# Estimates from a network trained on simulations (not simulated directly)

We ran ML-DFT-r2SCAN on a neutral Ac vacancy in LaAcSi2 (space group Pbam) (Ac-rich) and found that its formation enthalpy is 2.74 eV.
We ran ML-DFT-r2SCAN on Nb-doped Al at 450 K and found that its grain-boundary segregation free energy ΔG_seg is -0.39 eV.
When orthorhombic PdBiCuTiCl10 (space group I2_12_12_1, no. 24) is calculated with ML-DFT-HSE06, the predicted energy band gap is 1.91 eV.
We ran ML-RPBE on the (001) surface of Al3Mo2 (space group P-1) and found that its RPBE-calculated adsorption energy E_ads for OH is -0.98 eV.
When ZrTi2N (space group Cmmm) is calculated with ML-DFT-r2SCAN, the electrical resistivity at 300 K is 20.2 micro-ohm cm.
We ran ML-DFT-HSE06 on amorphous S-Si-Ge (45 at.% Si and 4 at.% Ge, balance S) (remark: a learned potential made the glass) and found that its predicted gap without tail states is 2.76 eV.
We ran ML-r²SCAN, from the Fermi surface on monoclinic Cu2Ge3B6W9 (space group Cm, no. 8) and found that its ⟨ħω_p⟩ is 2.97 eV.
We ran ML-r²SCAN with HSE06 band edges on the v_{Ga} defect in monoclinic PtGa7Zn17Mg7Li7O40 (space group P2_1/c, no. 14) (growth conditions most conducive to defect formation) (remark: further charges may be stable) and found that its formation energy ΔE_f with the Fermi level at the center of the bandgap is 3.03 eV.
We ran ML-DFT-PBEsol on rhombohedral Ta2BSe2 (space group R-3m, no. 166) and found that its G-modulus is 38.6 GPa.
When the ML MoSSe (Se side down)/Y (0001) interface is calculated with ML-r²SCAN+rVV10 with HSE06 band edges (remark: this method failed a lab check), the Φ_Bn is 0.63 eV.
When monoclinic HfNa2S3 (space group C2/m, no. 12) is calculated with ML-r²SCAN+rVV10, the effective mass of electrons is 0.79 mₑ.
When the crystalline PtAg/a-HfO2 interface is calculated with ML-DFT-r2SCAN (remark: a learned potential made the glass), the work per unit area to separate the interface without relaxation is 0.93 J/m2.
We ran ML-DFT-HSE06 on monoclinic Al2In4O9 (space group C2/m, no. 12) and found that its predicted energy band gap is 3.51 eV.
When the ML SnS/TaC (100) interface is calculated with ML-r²SCAN+rVV10, the energy per unit area to separate the interface into unrelaxed slabs is 0.83 J/m2.
We ran ML-DFT-r2SCAN on tetragonal Pd6BiIn2TmLa5 (space group P4/mmm, no. 123) and found that its plasma frequency is 3.21 eV.
We ran ML-DFT-r2SCAN on the Ni3Mo/a-HfO2 interface (remark: a learned potential made the glass) and found that its work per unit area to separate the interface without relaxation is 2.02 J/m2.
We ran ML-DFT-r2SCAN on ScNiSi on an AlN (0001) substrate and found that its specific interfacial energy is 1.83 J/m2.
When the N_{O} defect in monoclinic K6Si2O7 (space group P2_1/c, no. 14) is calculated with ML-r²SCAN with HSE06 band edges (remark: further charges may be stable), the acceptor ionization energy (0/-1) is 2.78 eV.
When monoclinic InBaKF6 (space group Pm, no. 6) is calculated with ML-DFT-r2SCAN, the hole effective mass is 12.4 mₑ.
When cubic GaCu2YBa2O7 (space group P23, no. 195) is calculated with ML-DFT-r2SCAN, the effective mass of electrons is 3.5 mₑ.
When cubic Ga2Ni (space group Fm-3m, no. 225) is calculated with ML-DFT-r2SCAN, the G-modulus is 41.0 GPa.
When monoclinic PuPb2TeO8 (space group P2_1/c, no. 14) is calculated with ML-DFT-r2SCAN, the low-frequency dielectric constant is 24.9.
When the crystalline AuMo/a-Al2O3 interface is calculated with ML-DFT-r2SCAN (remark: a learned potential made the glass; this method failed a lab check), the effective work function (EWF) is 4.64 eV.
When amorphous Ga61Ba39 oxide is calculated with ML-r²SCAN+rVV10 (remark: a learned potential made the glass), the mass per unit volume is 5.18 g/cm3.
We ran ML-DFT-HSE06 on rhombohedral Bi4ZnSb4S (space group R3m, no. 160) and found that its predicted energy band gap is 0.00 eV.
We ran ML-HSE06+D3 on Nb2MoO7 (space group P21) and found that its heat of formation is -2.55 eV atom⁻¹.
When the (110) triclinic C10H12N4O5 surface (space group P-1, no. 2) is calculated with ML-r²SCAN+rVV10, the E_vac − E_VBM is 5.88 eV.
We ran ML-DFT-r2SCAN on monoclinic barium dititanate (space group C2, no. 5) and found that its ε_∞ is 4.99.
When Ge migration by the vacancy mechanism in GeNbOBr5 (space group Cm) (charge: 3, path: the easiest) is calculated with ML-HSE06 on a learned potential's paths, the migration energy is 0.94 eV.
When amorphous In10Te51Se39 is calculated with ML-r²SCAN with HSE06's shift (remark: a learned potential made the glass; this method failed a lab check), the predicted Tauc band gap is 0.70 eV.
When Fe on Ni's site in CuNiSbS3 (space group P212121) (in the growth that favours it most) is calculated with ML-r²SCAN with HSE06 band edges (remark: further charges may be stable), the formation energy ΔE_f with the Fermi level at the center of the bandgap is 0.84 eV.
We ran ML-r²SCAN+rVV10 with HSE06 band edges on R-3 La4Ti3O12(0001) on R-3m KErS2(10-14) (remark: 4f levels left out) and found that its VBM of the film relative to the substrate is -2.03 eV.